Rough figures, taken from calculations and perturbed at random.

For the Fe-on-Ga or Fe-on-In substitutional defect at the interface of In0.25Ga0.75As on (001) GaAs (incorporated dose: 1.56x10^14 at/cm2), the segregation energy (from the interior of GaAs) at the approximate HSE06 level of theory is about -0.10 eV.
The table lists the approximate HSE06 binding energy (positive if they attract) (between neutral defects) for P on S's site next to Ta on Mo's site in 2H-MoS2 (P63/mmc) as about 0.1 eV.
Property: binding energy (positive if they attract) (Ga_Zr(-1) + Nb_Zr(+1) → Ga_Zr–Nb_Zr(0)); system: the Nb–Ga complex (NbZr–GaZr) in m-ZrO2; approximate r²SCAN value: 0.19 eV.
Applied to the hexagonal ZnS(10-10) [4H polytype]/tetragonal PbTiO3(100) interface, approximate r2SCAN+rVV10 with HSE06 band edges gives the valence offset (film less substrate) as about 0.0 eV.
The approximate HSE06 value of the migration barrier (within the (0 0 1) plane) for the F–vacancy pair moving on the O sublattice in wurtzite BeO (q = +3) (remark: The guest and the vacancy have formal charges of one sign, so they may repel, and be kept together only by the definition) is 1.92 eV.
Result for a Σ9(114) grain boundary in Mo with substitutional O at the tight site, approximate r²SCAN level, segregation energy per defect: about -1.7 eV.
The electron barrier from the first layer into the second that approximate HSE06 + SOC assigns to Si0.6875Ge0.3125/Si0.875Ge0.0625Sn0.0625 on Si0.90625Ge0.09375(001) is about -0.25 eV.
